an ML model of the study of adsorption in HSE06+D4 (starting from r2SCAN's structures) predicts that the (010) surface of orthorhombic Fe3Al2Ag3 intermetallic (space group Cmcm) has an adsorption energy of O by HSE06+D4 of 1.19 eV.

ML-r2SCAN gives the (0001) surface of rhombohedral Hf7Ta3N10 (hafnium tantalum nitride) (space group R-3m) an adsorption energy of OOH by r2SCAN of 3.24 eV.

ML-RPBE gives the (100) surface of La6Ge2PN (space group P21/c) an adsorption energy of O by RPBE of -2.85 eV.

ML-RPBE gives the (101) surface of tetragonal YV2Si4 (yttrium vanadium silicide) (space group I4/mmm) an adsorption energy of N by RPBE of -1.11 eV.

ML-r2SCAN gives the (110) surface of NaAlSi (space group F-43m) an adsorption energy of OOH by r2SCAN of 2.31 eV.

an ML model of the study of adsorption in HSE06+D4 (starting from r2SCAN's structures) predicts that the (021) surface of orthorhombic Y2Cu2Si3 (yttrium copper silicide) (space group Cmcm) has an adsorption energy of O by HSE06+D4 of -1.81 eV.

ML-r2SCAN gives the (11-20) surface of Ta2Nb3Si (space group P63/mmc) an adsorption energy of OH by r2SCAN of -2.27 eV.

an ML model of the study of adsorption in HSE06 (starting from r2SCAN+rVV10's structures) predicts that the (111) surface of orthorhombic SrCuAs2 (strontium copper arsenide) (space group Cmcm) has an adsorption energy of S by HSE06 of -0.76 eV.

an ML model of the study of adsorption in HSE06 (starting from r2SCAN's structures) gives the (100) surface of Ca2RuIn (space group Pmma) an adsorption energy of H by HSE06 of -0.82 eV.

an ML model of the study of adsorption in HSE06 (starting from r2SCAN's structures) predicts that the (10-11) surface of hexagonal Al5Cu2Pt3 intermetallic (space group P6_3/mmc) has an adsorption energy of S by HSE06 of -1.49 eV.

ML-r2SCAN predicts that the (100) surface of cubic IrSbSe (space group P2_13) has an adsorption energy of H2O by r2SCAN of -1.10 eV.

ML-r2SCAN gives the (111) surface of cubic YBCr4 (space group F-43m) an adsorption energy of O by r2SCAN of -2.87 eV.

an ML model of the study of adsorption in HSE06+D4 (starting from r2SCAN's structures) gives the (110) surface of Sc3Ti3SnN4 (space group I4/mmm) an adsorption energy of H by HSE06+D4 of -0.88 eV.

ML-RPBE predicts that the (0001) surface of hexagonal Ba2Zn6Ge3 (barium zinc germanide) (space group P-62m) has an adsorption energy of C by RPBE of 3.35 eV.

ML-RPBE predicts that the (0001) surface of trigonal CsSc3Zr4N8 (cesium scandium zirconium nitride) (space group P3m1) has an adsorption energy of CO by RPBE of -0.32 eV.

ML-r2SCAN predicts that the (110) surface of orthorhombic KSn3Te4 (potassium tin telluride) (space group Cmmm) has an adsorption energy of C by r2SCAN of 4.50 eV.